Predictions of a model fitted to DFT.

6H-SiC (0001) contacted by InP3; ML-r²SCAN; interface energy per unit area 1.67 J/m2
CaAu2SiS4 (I222); ML-r²SCAN+rVV10; effective mass of electrons 0.40 mₑ
Fm-3m LiI(111) on Fm-3m Cu(111), fit 3; ML-r²SCAN+rVV10 (remark: this method failed a lab check); interface separation energy 0.72 J/m2
CoGa2O4 (Imma), (121) surface; ML-r²SCAN; valence band maximum below the vacuum level 5.47 eV